At the ML-DFT (r2SCAN) level, tetragonal CaY₂HfZr₂Si₁₂ (P4bm) shows a ρλ product along the best axis of 17 ×10⁻¹⁶ Ω m². According to ML-DFT (r2SCAN), Ni21Mg2B20 (I4/mmm) has a ρλ product along the best axis of 19 ×10⁻¹⁶ Ω m².